Approximate values: calculated results with some random noise added.

The approximate r2SCAN result for the energy barrier for migration within the (0 0 1) plane of vacancy-mediated Ga diffusion on the Be sublattice in beryllium monoxide (No. 186, wurtzite, singly negative) is 1.63 eV.
Within the approximate r2SCAN approximation, the migration barrier for 3D diffusion for migration of the Ag interstitial in As2GaIn (No. 115, ordered zinc-blende, singly positive) takes the value about 0.29 eV.
Approximate HSE06 migration energy barrier along the [0 0 1] direction for migration of the Ti interstitial in germanium(IV) oxide (No. 136, rutile, net charge +4) (remark: In r2SCAN a form with the displaced host atom further from the guest, or the host further rearranged, lies up to 0.3 eV below the lowest compact form): about 0.68 eV.
Approximate r2SCAN migration barrier for 3D diffusion for migration of the Br interstitial in germanium(IV) oxide (No. 136, rutile, singly negative): about 1.1 eV.
In approximate HSE06, the migration barrier for 3D diffusion associated with migration of the Ga interstitial in zinc monosulfide (No. 216, zinc-blende, triply positive) is 2.16 eV.
Approximate HSE06 | migration of the As interstitial in carbon (No. 227, diamond-cubic, singly negative) (remark: The program warned of excitonic_instability at the lowest form or on the highest hop, so an electronic state may not be the lowest; At the highest saddle the closed shell isn't the lowest electronic state; If the spin changes on the way, to 2 unpaired electrons, the barrier in r2SCAN could be as low as 7.31 eV; If the spin changes on the way, to 2 unpaired electrons, the barrier in HSE06 could be as low as 7.57 eV) | migration barrier for 3D diffusion | 8.24 eV
With approximate r2SCAN, the migration barrier for 3D diffusion for migration of the As interstitial in zinc telluride (No. 216, zinc-blende, singly positive) is about 1.1 eV.
The migration barrier for 3D diffusion obtained with approximate HSE06 for vacancy-mediated Bi diffusion on the Si sublattice in elemental silicon (No. 227, diamond-cubic, singly negative, unpaired electrons: 2) (remark: If the spin changes on the way, to 0 unpaired electrons, the barrier in r2SCAN could be as low as 1.65 eV; If the spin changes on the way, to 0 unpaired electrons, the barrier in HSE06 could be as low as 1.52 eV) is about 2.6 eV.
Next is vacancy-mediated Bi diffusion on the Si sublattice in carborundum (No. 186, 4H, doubly negative, unpaired electrons: 1), where approximate r2SCAN puts the energy barrier for migration within the (0 0 1) plane at 3.08 eV.
For migration of the Be interstitial in zinc monoselenide (No. 216, zinc-blende, doubly positive), we find the approximate r2SCAN migration barrier for 3D diffusion to be about 0.76 eV.
As for migration of the B interstitial in aluminium arsenide (No. 216, zinc-blende, singly negative), the migration barrier for 3D diffusion with approximate HSE06 comes out at 0.71 eV.
Approximate HSE06 | migration of the Zn interstitial in germanium (No. 227, diamond-cubic, net charge 0) (remark: At the lowest form or the saddle a carrier is only weakly bound, and spreads over much of the supercell) | migration barrier for 3D diffusion | about 0.8 eV
